Ca2Ru4SbAs3 [P-4m2] by ML-DFT (r2SCAN) -> R at λ = 450 nm 43 %
Sc5Fe2Co2Pt4 [Immm] by ML-DFT (r2SCAN) -> R at λ = 450 nm 50 %
SrPt8Zn4 [P4_2/nmc] by ML-DFT (r2SCAN) -> R at λ = 450 nm 56 %
Ti2RhSe2 [Ibam] by ML-DFT (r2SCAN) -> R at λ = 450 nm 47 %
Th3RuTe2 [P4/n] by ML-r2SCAN+rVV10 -> R at λ = 450 nm 41 %
YAg3Al2 [Cmmm] by ML-DFT (r2SCAN) -> R at λ = 450 nm 48 %
LaCaBa2O2 [P-3m1] by ML-DFT (r2SCAN) -> R at λ = 450 nm 26 %
La2Pd4Ca3Si [P-4m2] by ML-DFT (r2SCAN) -> R at λ = 450 nm 41 %
TaNb14Ge [P4/mmm] by ML-DFT (r2SCAN) -> R at λ = 450 nm 53 %
Ba8YAl3Te3S9 [P-4m2] by ML-DFT (r2SCAN) -> R at λ = 450 nm 18 %
Ac14Y3Hg35Pd [C222_1] by ML-DFT (r2SCAN) -> R at λ = 450 nm 55 %
ordered Sn3Sb0.5As3.5 [R-3] by ML-DFT (r2SCAN) -> R at λ = 450 nm 73 %
Ba9Y3ScGa11Ir9 [I-4m2] by ML-DFT (r2SCAN) -> R at λ = 450 nm 45 %
MoNi6Rh [Pmmn] by ML-DFT (r2SCAN) -> R at λ = 450 nm 70 %
Zr2Ti2WC5 [C2/m] by ML-DFT (r2SCAN) -> R at λ = 450 nm 42 %
Mg2Rh3Sn2 [R3m] by ML-DFT (r2SCAN) -> R at λ = 450 nm 45 %